Approximate values from a learned model for materials that may not exist (not simulated directly).

The (100) face of cubic Mg3 N13 Ra2 Zr9 (Pm$\bar{3}$m, No. 221) was studied in ML-BEEF-vdW, on RPBE's structures, where its adsorption energy of H by BEEF-vdW equals -0.59 eV.
glassy Ge$_{0.06}$Te$_{0.26}$S$_{0.68}$ was studied in ML-r2SCAN with HSE06's shift (remark: a learned potential made the glass; this method failed a lab check), where its predicted Tauc gap equals 1.18 eV.
monoclinic C1 Pb3 Rh1 (C2/m, No. 12) was studied in ML-r2SCAN, where its predicted band gap equals 0.00 eV.
Within ML-r2SCAN+rVV10, La(111) on MgGa2O4(001) (spinel structure) (remark: this method failed a lab check) is found to have a work of separation of 1.58 J/m².
Within ML-r2SCAN, Li in the Cu matrix (T = 750 K) is found to have a free energy of segregation to grain boundaries of -0.23 eV.
Within ML-r2SCAN+rVV10, amorphous Si67B19C14 at 2.555 g/cm³ (remark: a learned potential made the glass) is found to have a formation energy of 0.30 eV/atom.
Within ML-HSE06, Mg on Cu's site in CuPN2 (I-42d) (remark: further charges may be stable) is found to have a transition level above valence band (+1/0) of 3.32 eV.
triclinic As3 Mg2 Na1 O10 (P$\bar{1}$, No. 2) was studied in ML-r2SCAN, where its mean electron effective mass equals 0.48 m_e.
A neutral As-site vacancy (VAs) in tetragonal magnesium silicon arsenide (I$\bar{4}$2d, No. 122) (As-rich chemical potentials) was studied in ML-r2SCAN, where its formation energy equals 3.15 eV.
the interface between Ir (001) and LaInO$_{3}$ (001) was studied in ML-r2SCAN+rVV10 with HSE06 band edges, where its electron barrier equals 1.80 eV.
the interface between Rh (001) and NaTaO$_{3}$ (001) was studied in ML-r2SCAN+rVV10 (remark: this method failed a lab check), where its work of separation equals 1.44 J/m².
monolayer WSSe (Se side down) on Ti2CCl2 was studied in ML-r2SCAN+rVV10 with HSE06 band edges (remark: this method failed a lab check), where its electron barrier equals 1.45 eV.